Within ML-HSE06 + spin-orbit coupling, the GaSb/InP0.5625As0.4375 heterojunction on In0.8125Al0.1875As(001) (remark: this method failed a lab check) is found to have a VBO (GaSb − InAs0.4375P0.5625) of 0.89 eV.
Within ML-HSE06 + spin-orbit coupling, Mg0.375Cd0.125Zn0.5O/Mg0.1875Zn0.8125O on In0.125Ga0.875N(0001) (remark: this method failed a lab check) is found to have a VBO (Mg0.375Cd0.125Zn0.5O − Mg0.1875Zn0.8125O) of -0.16 eV.
Within ML-HSE06 + spin-orbit coupling, the Ga0.6875Al0.3125As/MgSe0.5S0.5 heterojunction on GaAs(001) (remark: this method failed a lab check) is found to have a VBO (Al0.3125Ga0.6875As − MgS0.5Se0.5) of 1.97 eV.
the Ge/AlP heterojunction on In0.1875Ga0.8125As(110) was studied in ML-HSE06 + spin-orbit coupling (remark: this method failed a lab check), where its VBO (Ge − AlP) equals 1.53 eV.
Within ML-HSE06 + spin-orbit coupling, the InAs/In0.6875Ga0.3125As0.6875Sb0.3125 heterojunction on GaAs0.625Sb0.375(001) (remark: this method failed a lab check) is found to have a VBO (InAs − In0.6875Ga0.3125As0.6875Sb0.3125) of -0.33 eV.
Within ML-HSE06 + spin-orbit coupling, the Ga0.1875In0.8125As/InP0.625As0.375 heterojunction on GaAs(001) (remark: this method failed a lab check) is found to have a VBO (In0.8125Ga0.1875As − InAs0.375P0.625) of 0.30 eV.
Within ML-HSE06 + spin-orbit coupling, the GaSb0.5As0.5/Al0.9375In0.0625As heterojunction on GaSb(001) (remark: this method failed a lab check) is found to have a VBO (GaAs0.5Sb0.5 − In0.0625Al0.9375As) of 0.65 eV.
the In0.3125Al0.6875As0.5625P0.4375/Al0.25Ga0.75As0.75Sb0.25 heterojunction on Zn0.125Cd0.875Se(001) was studied in ML-HSE06 + spin-orbit coupling (remark: this method failed a lab check), where its VBO (In0.3125Al0.6875As0.5625P0.4375 − Al0.25Ga0.75As0.75Sb0.25) equals -0.56 eV.
Within ML-HSE06 + spin-orbit coupling, the GaP0.3125As0.6875/Al0.875In0.125As heterojunction on GaAs(110) (remark: this method failed a lab check) is found to have a VBO (GaAs0.6875P0.3125 − In0.125Al0.875As) of 0.32 eV.
Within ML-HSE06 + spin-orbit coupling, the In0.8125Al0.1875As0.8125Sb0.1875/Al0.9375In0.0625Sb heterojunction on InAs(110) (remark: this method failed a lab check) is found to have a VBO (In0.8125Al0.1875As0.8125Sb0.1875 − In0.0625Al0.9375Sb) of -0.23 eV.
Within ML-HSE06 + spin-orbit coupling, the Ga0.5625Al0.4375Sb/CdS heterojunction on GaSb(001) (remark: this method failed a lab check) is found to have a VBO (Al0.4375Ga0.5625Sb − CdS) of 1.67 eV.
In0.0625Ga0.9375As/Zn0.8125Cd0.1875S0.75Se0.25 on GaAs(001) was studied in ML-HSE06 + spin-orbit coupling (remark: this method failed a lab check), where its VBO (In0.0625Ga0.9375As − Zn0.8125Cd0.1875S0.75Se0.25) equals 1.25 eV.
Within ML-HSE06 + spin-orbit coupling, the GaSb0.9375As0.0625/InP heterojunction on In0.375Al0.625As(001) (remark: this method failed a lab check) is found to have a VBO (GaAs0.0625Sb0.9375 − InP) of 1.27 eV.
the InSb0.125P0.875/In0.5Al0.5As0.75P0.25 heterojunction on In0.625Al0.375As(001) was studied in ML-HSE06 + spin-orbit coupling (remark: this method failed a lab check), where its VBO (InP0.875Sb0.125 − In0.5Al0.5As0.75P0.25) equals 0.18 eV.
the Ga0.3125In0.6875As/AlSb0.1875As0.8125 heterojunction on GaSb(001) was studied in ML-HSE06 + spin-orbit coupling (remark: this method failed a lab check), where its VBO (In0.6875Ga0.3125As − AlAs0.8125Sb0.1875) equals 0.14 eV.
Within ML-HSE06 + spin-orbit coupling, the Al0.0625Ga0.9375As0.4375Sb0.5625/Al0.3125Ga0.6875As0.1875P0.8125 heterojunction on In0.9375Ga0.0625P(001) (remark: this method failed a lab check) is found to have a VBO (Al0.0625Ga0.9375As0.4375Sb0.5625 − Al0.3125Ga0.6875As0.1875P0.8125) of 0.66 eV.
the Ge/In0.0625Al0.3125Ga0.625P heterojunction on GaAs(001) was studied in ML-HSE06 + spin-orbit coupling (remark: this method failed a lab check), where its VBO (Ge − In0.0625Al0.3125Ga0.625P) equals 1.08 eV.
Within ML-HSE06 + spin-orbit coupling, the In0.25Al0.75As0.3125P0.6875/Al0.25Ga0.75As0.75Sb0.25 heterojunction on GaAs(001) (remark: this method failed a lab check) is found to have a VBO (In0.25Al0.75As0.3125P0.6875 − Al0.25Ga0.75As0.75Sb0.25) of -0.98 eV.
Within ML-HSE06 + spin-orbit coupling, the In0.6875Ga0.3125As0.1875P0.8125/Al0.6875In0.3125P heterojunction on GaAs(110) (remark: this method failed a lab check) is found to have a VBO (In0.6875Ga0.3125As0.1875P0.8125 − In0.3125Al0.6875P) of 0.58 eV.
the In0.375Al0.125Ga0.5As0.8125P0.1875/Ga0.9375In0.0625Sb heterojunction on GaSb(001) was studied in ML-HSE06 + spin-orbit coupling (remark: this method failed a lab check), where its VBO (In0.375Al0.125Ga0.5As0.8125P0.1875 − In0.0625Ga0.9375Sb) equals -0.47 eV.
Within ML-HSE06 + spin-orbit coupling, the In0.75Ga0.25As0.3125P0.6875/Ga0.5625In0.4375P heterojunction on In0.1875Al0.8125P(001) (remark: this method failed a lab check) is found to have a VBO (In0.75Ga0.25As0.3125P0.6875 − In0.4375Ga0.5625P) of 0.37 eV.
Within ML-HSE06 + spin-orbit coupling, the Ga0.25Al0.75Sb/Al0.9375In0.0625Sb heterojunction on Al0.8125Ga0.1875Sb(001) (remark: this method failed a lab check) is found to have a VBO (Al0.75Ga0.25Sb − In0.0625Al0.9375Sb) of 0.07 eV.
the Ga0.8125Al0.1875As/Zn0.375Cd0.5Mg0.125S heterojunction on GaAs(001) was studied in ML-HSE06 + spin-orbit coupling (remark: this method failed a lab check), where its VBO (Al0.1875Ga0.8125As − Zn0.375Cd0.5Mg0.125S) equals 1.53 eV.
the GaSb0.75P0.25/GaSb0.5As0.5 heterojunction on InP(001) was studied in ML-HSE06 + spin-orbit coupling (remark: this method failed a lab check), where its VBO (GaP0.25Sb0.75 − GaAs0.5Sb0.5) equals 0.16 eV.
the Cd0.4375Zn0.5625Se/Zn0.6875Cd0.3125S0.3125Se0.6875 heterojunction on InP(110) was studied in ML-HSE06 + spin-orbit coupling (remark: this method failed a lab check), where its VBO (Zn0.5625Cd0.4375Se − Zn0.6875Cd0.3125S0.3125Se0.6875) equals 0.04 eV.
Within ML-HSE06 + spin-orbit coupling, the InP/Al0.375Ga0.625As0.9375P0.0625 heterojunction on In0.0625Ga0.9375As(001) (remark: this method failed a lab check) is found to have a VBO (InP − Al0.375Ga0.625As0.9375P0.0625) of -0.10 eV.
the InP/In0.75Ga0.25As0.875P0.125 heterojunction on GaAs(001) was studied in ML-HSE06 + spin-orbit coupling (remark: this method failed a lab check), where its VBO (InP − In0.75Ga0.25As0.875P0.125) equals -0.49 eV.
Within ML-HSE06 + spin-orbit coupling, the Ge0.75Si0.25/Si0.25Ge0.625Sn0.125 heterojunction on Sn0.5Ge0.5(001) (remark: this method failed a lab check) is found to have a VBO (Si0.25Ge0.75 − Si0.25Ge0.625Sn0.125) of 0.03 eV.
In0.75Al0.25As/GaSb on InAs0.875P0.125(001) was studied in ML-HSE06 + spin-orbit coupling (remark: this method failed a lab check), where its VBO (In0.75Al0.25As − GaSb) equals -0.71 eV.
the Al0.6875In0.3125As/AlSb0.0625As0.9375 heterojunction on GaAs(001) was studied in ML-HSE06 + spin-orbit coupling (remark: this method failed a lab check), where its VBO (In0.3125Al0.6875As − AlAs0.9375Sb0.0625) equals 0.15 eV.
Within ML-HSE06 + spin-orbit coupling, the AlSb0.8125As0.1875/Cd0.6875Mg0.3125Se0.8125Te0.1875 heterojunction on InP(001) (remark: this method failed a lab check) is found to have a VBO (AlAs0.1875Sb0.8125 − Cd0.6875Mg0.3125Se0.8125Te0.1875) of 1.13 eV.
Within ML-HSE06 + spin-orbit coupling, the Hg0.25Zn0.5625Cd0.1875S0.5625Se0.25Te0.1875/In0.6875Al0.25Ga0.0625As heterojunction on GaAs(001) (remark: this method failed a lab check) is found to have a VBO (Hg0.25Zn0.5625Cd0.1875S0.5625Se0.25Te0.1875 − In0.6875Al0.25Ga0.0625As) of -0.60 eV.